# ML estimates for materials that may not exist (not calculations)

With ML-r²SCAN+rVV10, we obtain for the Al-ended Ti2AlC (0001)/In (101) interface (remark: this method failed a lab check) a work of separation of 1.5 J/m².
Calculations on a SrB13(1 1 0) slab (space group Fm-3c, no. 226) with ML-r2SCAN yield a work function of 4.0 eV.
Calculations on C14H11N3S2 (space group P-1, no. 2) with ML-G0W0@HSE06 with spin-orbit coupling yield a predicted band gap of 4.1 eV.
Calculations on a stack of two MoCdSO6 monolayers with ML-r²SCAN+rVV10 (remark: this method failed a lab check) yield a work of separation of 0.45 J/m².
With ML-r²SCAN+rVV10, we obtain for the SnS2 (0001)/Ba3P14 (010) interface (remark: this method failed a lab check) a work of separation of 0.2 J/m².
Calculations on the AlF3 (01−12)/CuZn (110) interface with ML-r²SCAN+rVV10 (remark: this method failed a lab check) yield a work of separation of 0.4 J/m².
Calculations on Ca2Pd5Ag (space group Pbam) with ML-r2SCAN yield a plasma frequency of 4.2 eV.
With ML-r²SCAN+rVV10, we obtain for the CdSiAs2 (110)/hexagonal NbN (10-10) interface (remark: this method failed a lab check) a work of separation of 0.9 J/m².
With ML-r²SCAN+rVV10, we obtain for the ScNi2 (110)/GaP (100) interface (remark: this method failed a lab check) a work of separation of 3.3 J/m².
With ML-r²SCAN+rVV10 with HSE06 band edges, we obtain for PdP2O6 (010) contacted by W2B (101) (remark: this method failed a lab check) an electron barrier of 2.2 eV.
With ML-HSE06, we obtain for Ca2SI2 (space group P2_1/c, no. 14) a predicted band gap of 4.2 eV.
Calculations on a dilute solid solution of platinum in body-centered cubic ruthenium with ML-r2SCAN yield a heat of solution from its element of 0.0 eV.
With ML-r2SCAN, we obtain for crystalline HfTaN2 on amorphous HfSiO4 with 2 O/nm² between them (remark: a learned potential made the glass; this method failed a lab check) an effective work function of 5.0 eV.
Calculations on the ZnTe (111)B/CaAgAs (10-10) heterojunction with ML-r²SCAN+rVV10 with HSE06 band edges yield a valence offset (film less substrate) of -1.1 eV.
With ML-r2SCAN, we obtain for amorphous SiO2/HfO2 with an oxide layer of Ho (remark: a learned potential made the glass; this method failed a lab check; the HfO2 is largely crystalline) a threshold shift of -0.34 V.
With ML-r2SCAN, we obtain for Li2In2TiGeO8 (space group P222_1, no. 17) a bulk modulus of 130 GPa.